Compound, Method, Mass density (ρ) [g/cc]
amorphous Ti49Al40Ta11 oxide, an ML model of a learned potential, 4.3
"amorphous gallium-silicon-antimony (64 at.% Ga, 16 at.% Si and 20 at.% Sb)", an ML model of a learned potential, 4.9